Surrogate-model predictions

ML-HSE06 run on 4H-SiC, nearest-neighbour configuration of H at an interstitial site and S on the Si sublattice finished: binding energy of the complex formed via S_Si(0) + H_i(-1) → S_Si–H_i(-1) = 0.79 eV